Surrogate-model predictions (not calculations)

[ML-r2SCAN+rVV10] C14H14BrNO4 (P2_1, No. 4): me* = 8.6 mₑ
[ML-r²SCAN] RbTaB2O6 (Pmn2_1, No. 31): me* = 0.86 mₑ
[ML-r2SCAN+U] CsK2NaV2F12 (P1, No. 1): me* = 40 mₑ
[ML-r²SCAN] Ra5Sc6S14 (Cmc2_1, No. 36): me* = 0.95 mₑ
[ML-r2SCAN+U] Sr3NiO4 (C2/m, No. 12): me* = 4.9 mₑ
[ML-r²SCAN] MgCdZnF6 (P4_2nm, No. 102): me* = 0.50 mₑ
[ML-r2SCAN+rVV10] B4H16N2O10 (P-1): me* = 0.65 mₑ
[ML-r²SCAN] ScBS3 (R-3, No. 148): me* = 1.16 mₑ
[ML-r2SCAN+rVV10] Ca2In2AlAs3Te (C2/c, No. 15): me* = 0.34 mₑ
[ML-r2SCAN+U] LaBi3O8 (C2): me* = 1.17 mₑ
[ML-r²SCAN] CaSeMoS6 (P42nm): me* = 2.10 mₑ
[ML-r²SCAN] SrAcMgAsO6 (P4_2/mmc, No. 131): me* = 0.44 mₑ
[ML-r2SCAN+rVV10] Al9Te11As3 (I-42m): me* = 0.54 mₑ
[ML-r²SCAN] La6MgGe2Se14 (P3, No. 143): me* = 0.88 mₑ
[ML-r2SCAN+rVV10] PaHBr6 (P2_1/c, No. 14): me* = 37 mₑ
[ML-r2SCAN+rVV10] Li2Ba2US6 (C2/m): me* = 17.5 mₑ